Calculated results with some random noise added

- hafnon, HfSiO4, Ti in place of one Hf atom next to Y on the Hf site: approximate HSE06 thermodynamic charge transition level (-2/-3) from the valence band 6.89 eV
- In2O3 (Ia-3), Sc hopping via vacancies, bixbyite, on In's site, paired with a vacancy of In, charge -3: approximate HSE06 energy barrier for diffusion (excluding formation) (in all three dimensions) 2.05 eV
- polar orthorhombic HfO2, Mg on the Hf sublattice directly beside the N-on-O substitution: approximate HSE06 (remark: the host may rearrange around Mg_Hf–N_O(+5); Mg_Hf–N_O(+5) may not be converged; the host may rearrange around Mg_Hf(0); the host may rearrange around N_O(+5); N_O(+5) may not be converged) binding energy (positive if they attract) (Mg_Hf(0) + N_O(+5) → Mg_Hf–N_O(+5)) 2.98 eV
- GaP (F-43m), Ru migration by the interstitial mechanism, zinc-blende, charge +2: approximate r2SCAN (remark: At the highest saddle the closed shell isn't the lowest electronic state; If the spin changes on the way, to 2 unpaired electrons, the barrier in r2SCAN in the smaller cell could be as low as 1.57 eV) energy barrier for diffusion (excluding formation) (in all three dimensions) 1.9 eV